Approximate values: calculated results with some random noise added.

Note on β-Al0.75In0.5Ga0.75O3/β-Al0.75Ga1.25O3 on β-Ga2O3(010) (remark: this method failed a lab check: barrier for holes): hole barrier from the first layer into the second with approximate dielectric-dependent hybrid + SOC is -0.1 eV.
System: a LaOCl/PtSeS van der Waals heterostructure; functional: approximate r2SCAN+rVV10 with HSE06 band edges; electron barrier from the lower sheet into the upper: 2.36 eV.
Note that the approximate HSE06 binding energy (positive if they attract) (between neutral defects) for a complex of an O self-interstitial and In on the Ga site in β-Ga2O3 is -0.5 eV.
We consider I41/amd YSi2(001) on I-42m Ag2ZnSnS4(001) (remark: this method failed a lab check: a barrier's change between two metals on one substrate), for which the approximate r2SCAN+rVV10 with HSE06 band edges electron barrier is about 0.2 eV.
In approximate HSE06 + SOC, the hole barrier from the first layer into the second associated with an Al0.3125Ga0.6875As0.125Sb0.875/InAs heterostructure, pseudomorphic on InAs(001) is about 0.32 eV.
The approximate HSE06 result for the energy relative to the main interface site (in place of As, in the interior of In0.5Al0.5As) of In0.5Al0.5As on (001) In0.5Ga0.5As with S substitution for As at the interface (1.44×10¹⁴/cm²) is about 0.0 eV.
The entry for monolayer WSe2 on Mo(100) records the approximate r2SCAN+rVV10 unrelaxed work of separation as about 1.65 J/m².
We consider v_Ru-mediated Cr_Ru diffusion in Ru, for which the approximate r2SCAN vacancy formation energy is 2.60 eV.
Here the metastable transition level below conduction band (+2/+1) for an oxygen divacancy in sinoite (Si2N2O) is given by approximate HSE06 as 4.7 eV.
In the case of Cl as an interstitial at the interface of In0.5Ga0.5As on InP(001) (1.43×10¹⁴ per cm²) (remark: a nearly equal site gives another shift), the shift of the band offsets (In0.5Ga0.5As less InP) from approximate HSE06 is -0.11 eV.
In this work, the lowest energy found relative to the nearest pair (charge -1, 4.4 Å apart) for a complex of Ta on the Zr site and C on the O site in monoclinic ZrO2 (P2_1/c) at the approximate r2SCAN level is about 1.1 eV.
In this work, the conduction offset (film less substrate) for cubic GaN(110) on top of cubic Y2O3(110) at the approximate r2SCAN+rVV10 with HSE06 band edges level is -1.66 eV.
Density functional theory with approximate r2SCAN puts the upper bound on the migration barrier (in all three dimensions) for v_Ni-mediated Ru_Ni diffusion in orthorhombic NiSi at 2.78 eV.
What does approximate r2SCAN give for the transition level above valence band (-3/-4) of Ta on Hf's site next to a vacancy of Hf in HfZrO4 (Pc, an ordered alloy) (remark: Ta_Hf–v_Hf(-4) may not be converged)? about 4.41 eV.
In the case of a complex of C on the Si site and C on the N site in β-Si3N4, the binding energy (positive if they attract) (between neutral defects) from approximate HSE06 is about 0.98 eV.
The approximate HSE06 data give the binding energy (positive if they attract) (between neutral defects) for a complex of H at an interstitial site and Cd on the In site in indium phosphide (InP) as 2.3 eV.
